# Predictions of a model fitted to DFT for materials that may not exist (not simulated directly)

At the ML-r²SCAN level, the (010) surface plane of orthorhombic AuGa3Ir4 in Pmmm shows a DFT-r2SCAN CO adsorption energy of -1.9 eV. According to ML-RPBE, the (101) surface plane of tetragonal Al4FeTa2 in I4/mmm has a S adsorption energy (RPBE) of -2.2 eV. According to ML-RPBE, the (110) surface plane of tetragonal N7Sc6Zr in I4/mmm has a N adsorption energy (RPBE) of 0.9 eV. At the ML-RPBE level, the (101) surface of Be2Cu2HgTe3PbS3 in P4mm shows an energy of adsorption of CO (GGA-RPBE) of -0.5 eV. According to an ML model of the study of adsorption in HSE06+D4 (starting from r²SCAN's structures), the (10-10) surface plane of hexagonal Bi4V5 in P63/mcm has a ΔE_H* (HSE06+D4) of -0.8 eV. According to ML-RPBE, the (001) surface plane of tetragonal BaCu9Si4 in I4/mcm has a Cl adsorption energy (RPBE) of -1.8 eV. At the ML-r²SCAN level, the (111) surface plane of cubic CaInLaMg in F-43m shows a DFT-r2SCAN adsorption energy of atomic oxygen of -3.1 eV. At the ML-RPBE level, the (010) surface plane of orthorhombic scandium disilicide in Fddd shows an energy of adsorption of CH3 (GGA-RPBE) of 0.4 eV. At the ML-RPBE level, the (110) surface plane of G-phase Ge7Ni16Sc6 shows an O adsorption energy (RPBE) of -2.4 eV. At the ML-RPBE level, the (0001) surface plane of hexagonal Mg2SiTe2 in P63/mmc shows a S adsorption energy (RPBE) of 0.0 eV. According to ML-r²SCAN, the (105) surface plane of tetragonal CRh6Th2 in I4/mmm has a DFT-r2SCAN adsorption energy of atomic oxygen of -1.3 eV. At the ML model of the study of adsorption in HSE06+D4 (starting from r²SCAN's structures) level, the (010) surface plane of orthorhombic tungsten disilicide in Cmcm shows a ΔE_O* (HSE06+D4) of -0.5 eV.